These notes report only estimates from a machine-learned model of what the named methods would give, not calculations or measurements. Some random noise has been added.

This section concerns Se on the O sublattice with P occupying one Ge site as its nearest neighbour in quartz-type GeO2, whose association energy (energy released on pairing, with all species neutral) in ML-estimated HSE06 is -1.0 eV.
When the Mo interstitial immediately neighbouring Cd at a site normally held by Ga in InGaAs2 is treated with ML-estimated HSE06, the pair binding energy (neutral charge states, negative if unbound) is 1.6 eV.
For a complex of one La atom in place of a host Cu atom and the Te-on-O substitution at nearest-neighbour separation in Cu2O, the neutral complex binding energy at the ML-estimated HSE06 level of theory is -0.3 eV.
With ML-estimated HSE06, the association energy (energy released on pairing, with all species neutral) for the Hf-on-Si substitution next to the C monovacancy in 3C-SiC is about 1.9 eV.
Modelling a pair of adjacent defects in GaSb (F-43m) comprising substitutional Si on the Sb site and the Te-on-Sb substitution with ML-estimated HSE06, one finds that the neutral binding energy (referenced to the two isolated neutral defects, positive if pairing is favoured) is 0.7 eV.
For the pair binding energy (energy of the isolated neutral defects minus that of the neutral pair) of a single F atom replacing O and one W atom in an interstitial position in adjacent positions in the ZrSiO4 lattice, ML-estimated HSE06 yields -0.7 eV.
Our ML-estimated HSE06 estimate of the binding energy (neutral pair relative to its separate neutral parts, positive if bound) for a defect pair in AlN with a single Nb interstitial next to one H atom in an interstitial position is 1.8 eV.
ML-estimated HSE06 predicts the neutral-pair binding energy (positive when the pair is more stable than its separate neutral parts) for Sb substituting for P with Cd at a site normally held by Ga as its nearest neighbour in zinc-blende GaP to be 0.5 eV.
Density functional theory with ML-estimated HSE06 puts the binding energy for the 1NN complex of one Zr atom adsorbed on the sheet with an extra B atom on the monolayer in monolayer MoSe2 (remark: all defects neutral) at 2.8 eV.
Evaluating the neutral binding energy (referenced to the two isolated neutral defects, positive if pairing is favoured) for Re on the Zr sublattice in the first coordination shell of a single Br atom replacing O in Hf0.5Zr0.5O2 in hafnia's polar orthorhombic form, with Hf and Zr in alternate (001) planes with ML-estimated HSE06 gives 4.1 eV.
The predicted defect-pair binding energy for the first-neighbour pair formed by a single Cl interstitial and one Fe atom in place of a host Be atom in BeO (P63mc) (remark: all defects neutral), using ML-estimated HSE06, is about 6.0 eV.
The ML-estimated HSE06 data give the binding energy (neutral pair relative to its separate neutral parts, positive if bound) for a defect pair in monolayer MoTe2 with the F_Mo substitutional defect next to Bi on the Mo sublattice as 1.86 eV.
If you need the pair binding strength (energy by which the neutral pair lies below its separate neutral constituents) for one H atom in place of a host Te atom next to the Sb_Te substitutional defect in zinc-blende ZnTe, ML-estimated HSE06 gives 0.44 eV.
The predicted pair stabilization energy (energy saved by combining two neutral defects into a neutral complex) for C at a site normally held by O adjacent to vanadium at a site normally held by Zn in ZnO (P63mc), using ML-estimated HSE06, is about 4.2 eV.
The ML-estimated HSE06 binding energy (cost of moving the two defects far apart, all species neutral) for the Sc interstitial adjacent to an interstitial B atom in bixbyite Sc2O3 is -0.74 eV.
System: Al at an interstitial site paired with As substituting for Ga at nearest-neighbour distance in β-Ga2O3; functional: ML-estimated HSE06; binding energy (cost of moving the two defects far apart, all species neutral): about 0.8 eV.
